Machine-learning estimates, not calculations

c-Si, Au_Si-Au_Si complex
functional: estimated HSE06
remark: shallow levels aren't counted
ε(+1/0) − E_V: 0.07 eV

α-quartz SiO2, Cu_Si substitution next to nitrogen at an oxygen site
functional: surrogate HSE06
complex binding energy for total charge +1: 3.89 eV

HfSiO4 (I41/amd), Ar(i)(0), zircon-type
functional: estimated HSE06
hopping barrier for long-range diffusion: 0.22 eV

cubic Sc2O3 (Ia-3), substitutional Ta on the Sc sublattice beside a N_O substitution
functional: ML-predicted HSE06
remark: shallow levels aren't counted
0/-1 charge-state transition energy above the VBM: 5.15 eV

SiGe (F-43m), migration of interstitial La, ordered zinc-blende, charge +3
functional: surrogate r2SCAN
hopping barrier for long-range diffusion: 1.46 eV

beta-Si3N4 (P63/m), nearest-neighbour pair of La substituting for Si and Ta substituting for Si
functional: surrogate HSE06
remark: shallow levels aren't counted
0/-1 charge-state transition energy above the VBM: 4.3 eV

periclase (MgO), P_O-Cr_i complex
functional: ML-HSE06
remark: shallow levels aren't counted
+6/+5 level relative to the VBM: 0.25 eV

hexagonal La2O3 (P-3m1), nearest-neighbor pair of a Be_La substitution and substitutional B on the La sublattice
functional: ML-HSE06
remark: shallow levels aren't counted
(-3/-4) level measured from the valence band maximum: 5.12 eV

tetragonal SrTiO3, extra Ni atom between lattice sites as a nearest neighbour of a single Mg atom replacing Ti
functional: surrogate HSE06
remark: shallow levels aren't counted
position of the -1/-2 level above the VBM: 3.08 eV

zinc-blende ZnSe, nearest-neighbor pair of an extra, interstitial copper atom and chlorine substituting for selenium
functional: ML-HSE06
binding energy when E_F lies at mid-gap: -0.28 eV

4H-SiC (P63mc), Cl_C-Be_i pair
functional: ML-predicted HSE06
pair binding energy at total charge 0: 1.28 eV

bixbyite In2O3, one Y atom in place of a host In atom and one Na atom in place of a host In atom on neighbouring sites
functional: surrogate HSE06
binding energy in the neutral charge state: 0.22 eV

zinc-blende GaAs, Fe-on-Ga substitution as a nearest neighbour of Br occupying one As site
functional: ML-estimated HSE06
remark: shallow levels aren't counted
location of ε(+1/-1) above the valence band edge: 1.32 eV

2H-WS2, As on W's site next to Ca on W's site
functional: surrogate HSE06
stabilization energy of the pair in As_W(0) + Ca_W(0) → As_W–Ca_W(0): 0.67 eV

BAs, N_i(0), zinc-blende
functional: surrogate HSE06
kinetic barrier to long-range diffusion: 1.63 eV

rutile SnO2, nearest-neighbor pair of substitutional nitrogen on the oxygen sublattice and a N_O substitution
functional: surrogate HSE06
pair binding energy (N_O(0) + N_O(0) → N_O–N_O(0)): 0.32 eV

monoclinic HfO2 (P21/c), Cd_Hf substitution paired with an In atom occupying a Hf site
functional: estimated HSE06
binding energy (positive if they attract) (Cd_Hf(0) + In_Hf(0) → Cd_Hf–In_Hf(0)): 0.77 eV

β-Ga2O3, 1NN complex of a single As atom replacing Ga with Te on the O sublattice
functional: estimated HSE06
binding energy (positive if they attract) (As_Ga(+2) + Te_O(+2) → As_Ga–Te_O(+4)): -0.97 eV

monoclinic ZrO2, complex of a Ni_Zr substitution and a H atom at an interstitial site
functional: estimated HSE06
remark: shallow levels aren't counted
-3/-4 level, VBM-referenced: 5.2 eV

LaAlO3 (No. 167), diffusion of interstitial vanadium, rhombohedral, neutral charge state
functional: ML-estimated r²SCAN
migration barrier: 1.78 eV

cuprite (Cu2O), Al_Cu-V_O pair
functional: ML-predicted HSE06
remark: shallow levels aren't counted
transition level below conduction band (+1/0): 0.73 eV

α-quartz GeO2, B_Ge-Be_Ge pair
functional: estimated HSE06
energy released by the reaction B_Ge(+1) + Be_Ge(0) → B_Ge–Be_Ge(+1): 1.61 eV

diamond, interstitially diffusing As, q = 0
functional: ML-estimated r2SCAN
migration enthalpy: 3.77 eV

Hf0.5Zr0.5O2 in hafnia's polar orthorhombic form, with Hf and Zr in alternate (001) planes, 1NN complex of a vacant O site with In substituting for Hf
functional: surrogate HSE06
remark: shallow levels aren't counted
location of ε(-1/-2) above the valence band edge: 5.18 eV

bulk hexagonal BN, carbon atom occupying a boron site paired with silicon at a boron site
functional: ML-estimated HSE06
remark: shallow levels aren't counted
position of the +2/+1 level above the VBM: 2.24 eV

wurtzite BeO, As on O's site next to interstitial Fe
functional: estimated HSE06
remark: shallow levels aren't counted
(+1/0) level measured from the valence band maximum: 4.73 eV

wurtzite ZnO, Ba on the Zn site next to substitutional Ti on the Zn sublattice
functional: surrogate HSE06
fixed-charge binding energy (q = +2): 0.21 eV

α-CaF2, substitutional Ge on the Ca sublattice next to substitutional N on the F sublattice
functional: ML-HSE06
binding energy of the 0 complex: 4.32 eV

2H-AlN, W_Al substitution beside a nitrogen atom occupying an aluminum site
functional: ML-HSE06
energy lowering upon pairing, N_Al(+1) + W_Al(+3) → N_Al–W_Al(+4): -0.96 eV

crystalline InGaZnO4, with Ga and Zn ordered in rows, complex of In on the Zn site and Na substituting for Zn
functional: ML-estimated HSE06
remark: shallow levels aren't counted
energy of the +1/0 transition below the conduction band bottom: 2.9 eV

α-Al2O3 (R-3c), complex of As in place of one O atom and a Cu atom occupying an Al site
functional: surrogate HSE06
remark: shallow levels aren't counted
CBM-referenced depth of ε(+3/+2): 6.6 eV

2H-WSe2 (P63/mmc), empty Se lattice site paired with a single W atom replacing Se at nearest-neighbour distance
functional: ML-estimated HSE06
binding energy (positive if they attract) (W_Se(0) + v_Se(-1) → W_Se–v_Se(-1)): 0.25 eV